Neural-network predictions for possibly hypothetical materials.

H4NNiO4P [Pna2_1, #33], (100) slab, from the bulk band edges
functional: ML-DFT (r2SCAN)
electron affinity: 2.4 eV

sodium sulfide (Na2S2) [P6_3/mmc, #194], (0001) slab, from the bulk band edges
functional: ML-DFT (r2SCAN)
electron affinity: 1.7 eV

Li4RhO5 [P-1], (011) surface, from the bulk band edges
functional: ML-DFT (r2SCAN)
electron affinity: 5.2 eV

rubidium manganese tin telluride (Rb2MnSnTe4) [Fddd, #70], (100) slab, from the bulk band edges
functional: ML-r2SCAN+rVV10
electron affinity: 3.7 eV

AsO4Sc [I4_1/amd, #141], (100) slab, from the bulk band edges
functional: ML-hybrid DFT (HSE06)
electron affinity: 3.3 eV

calcium indium tantalum oxide (Ca4InTaO8) [P2/m, #10], (12-1) slab, from the bulk band edges
functional: ML-hybrid DFT (HSE06)
electron affinity: 0.9 eV

GdIO [R-3m, #166], (01-15) slab, from the bulk band edges
functional: ML-DFT (r2SCAN)
electron affinity: 3.1 eV

zinc cobalt rhodium oxide (Zn2Co3RhO8) [R-3m, #166], (01-12) slab, from the bulk band edges
functional: ML-hybrid DFT (HSE06)
electron affinity: 3.1 eV

C8H16MnN4Na2O4S2 [P21/c], (100) surface, from the bulk band edges
functional: ML-r2SCAN+rVV10
electron affinity: 1.4 eV

beryllium gallium telluride (BeGa2Te2) [I4_1/amd, #141], (116) slab, from the bulk band edges
functional: ML-r2SCAN+rVV10
electron affinity: 3.9 eV

barium palladium oxide (Ba2PdO3) [Immm, #71], (001) slab, from the bulk band edges
functional: ML-DFT (r2SCAN)
electron affinity: 2.0 eV

Ba4Cd2Mg3O18W3 [P2_1, #4], (101) slab, from the bulk band edges
functional: ML-hybrid DFT (HSE06)
electron affinity: 1.7 eV